Surrogate-model predictions

ML-predicted DFT-HSE06 run on ZrSiO4 (space group I41/amd), Al on Si's site next to Ge on Si's site (remark: shallow levels aren't counted) finished: charge-state transition level (-1/-3) referenced to the VBM = 6.1 eV